Calculated results with some random noise added

We ran approximate HSE06 on Zn on the Al sublattice and an interstitial H atom side by side in α-Al2O3 and found that its Fermi-level-dependent binding energy at the valence band's top is 0.31 eV.
When interstitial W atoms in charge state +1 in InP (zinc-blende, unpaired electrons: 1) is calculated with approximate HSE06 (remark: The search reached its limit of time before it had tried every likely hop, so a lower path is likelier than usual; If the spin changes on the way, to 3 unpaired electrons, the barrier in r2SCAN could be as low as 0.95 eV; If the spin changes on the way, to 3 unpaired electrons, the barrier in HSE06 could be as low as 0.78 eV), the migration barrier (in all three dimensions) is 1.01 eV.
When the N-on-O substitution adjacent to the Ga_In substitutional defect in bixbyite In2O3 is calculated with approximate HSE06 (remark: the host may rearrange around Ga_In–N_O(+4); N_O(+5) may not be converged), the binding energy (positive if they attract) (Fermi level at the host's own trapped hole's level) is 0.35 eV.
We ran approximate HSE06 on nitrogen replacing an oxygen atom paired with titanium on the zirconium site in monoclinic ZrO2 and found that its binding energy when E_F lies at mid-gap is -0.07 eV.
When an extra Ni atom between lattice sites directly beside Bi occupying one Si site in diamond cubic Si (space group Fd-3m) is calculated with approximate HSE06, the neutral-state association energy is -0.53 eV.
When Al on Hf's site next to interstitial H in HfZrO4 (space group Pc) (an ordered alloy) is calculated with approximate HSE06, the energy of the +1/0 transition above the valence band top is -0.04 eV.
When vanadium migration by the interstitial mechanism in InGaAs2 (space group P-4m2) (ordered zinc-blende, charge +2, unpaired electrons: 3) is calculated with approximate r²SCAN, the Em in the (0 0 1) plane is 1.4 eV.
When mobile interstitial Ga carrying total charge +1 in BN (space group P63/mmc) (hexagonal) is calculated with approximate r2SCAN, the migration barrier (within the (0 0 1) plane) is 0.41 eV.